Formula; Space group; Method; Remark; Top optical phonon [cm⁻¹]
Ba10P2PdPb3; R3m; ML-r²SCAN; without LO-TO splitting; 190